Surrogate-model predictions

[estimated r2SCAN+rVV10] monoclinic Ni3Sn4(100)/tetragonal SrMoO4(001) (remark: this method failed a lab check: work of separation): work of separation = 0.82 J/m²
[estimated r2SCAN+rVV10] In(101)/N-terminated Ta2N(11−21) (remark: this method has passed no lab check, and failed one on pairs that react): work of separation = 1.14 J/m²
[estimated r2SCAN+rVV10] C2/m Ni3Sn4(001) on P212121 As2O5(100) (remark: this method failed a lab check: work of separation): work of separation = 2.03 J/m²
[estimated r2SCAN+rVV10] Pna21 MgGeN2(100) on R-3m Cs2O(10-14): work of separation = 0.94 J/m²
[estimated r2SCAN+rVV10] cubic BAs(111)B/rhombohedral NaLuS2(0001): work of separation = 0.5 J/m²
[estimated r2SCAN+rVV10] orthorhombic Cu2GeTe3(010)/SiO2(100) (P4_12_12) (remark: this method failed a lab check: work of separation): work of separation = 1.19 J/m²
[estimated r2SCAN+rVV10] orthorhombic La3TaO7(001)/cubic GaP(110): work of separation = 1.31 J/m²
[estimated r2SCAN+rVV10] cubic CoSi2(111)/cubic ScAl3(111): work of separation = 2.64 J/m²
[estimated r2SCAN+rVV10] Pm-3m KZnF3(110) on P4/nmm TmOI(001): work of separation = 0.24 J/m²
[estimated r2SCAN+rVV10] orthorhombic InS(010)/hexagonal MgTe(10-10): work of separation = 0.64 J/m²
[estimated r2SCAN+rVV10] cubic Ir(111)/hexagonal FeSn(0001): work of separation = 5.3 J/m²
[estimated r2SCAN+rVV10] L10 NbIr(110)/orthorhombic PdGe(101): work of separation = 3.52 J/m²
[estimated r2SCAN+rVV10] hexagonal Tm(0001)/orthorhombic Ni2Ge(101): work of separation = 3.7 J/m²
[estimated r2SCAN+rVV10] P4/mmm FePt(101) on R-3m Ge4As2Te7(0001) (remark: this method failed a lab check: work of separation): work of separation = 1.31 J/m²
[estimated r2SCAN+rVV10] L12 VIr3(110)/cubic NaF(100) (remark: this method failed a lab check: work of separation): work of separation = 0.66 J/m²
[estimated r2SCAN+rVV10] antifluorite Ir2P(110)/cubic Cu3TaSe4(110) (remark: this method failed a lab check: work of separation): work of separation = 1.3 J/m²
[estimated r2SCAN+rVV10] cubic YPt3(110)/orthorhombic Co2Si(001): work of separation = 4.06 J/m²
[estimated r2SCAN+rVV10] rock-salt InTe(111)/fcc Pt(111): work of separation = 2.58 J/m²
[estimated r2SCAN+rVV10] tetragonal SnF4(001)/cubic SrF2(111): work of separation = 0.19 J/m²
[estimated r2SCAN+rVV10] α-W(111)/tetragonal CoPt(100): work of separation = 5.29 J/m²
[estimated r2SCAN+rVV10] monoclinic Cu2SnS3(010)/cubic Ge(110): work of separation = 1.81 J/m²
[estimated r2SCAN+rVV10] 413 MAX phase AlTi4N3(0001)/hexagonal SrAs(10-10) (remark: this method failed a lab check: work of separation): work of separation = 2.47 J/m²
[estimated r2SCAN+rVV10] Cd(0001)/Sr-terminated SrZrO3(010) (remark: this method failed a lab check: a work of adhesion's change between two substrates): work of separation = 0.71 J/m²
[estimated r2SCAN+rVV10] Pa-3 PdAs2(100) on F-43m SiC(110) (remark: this method failed a lab check: work of separation): work of separation = 2.29 J/m²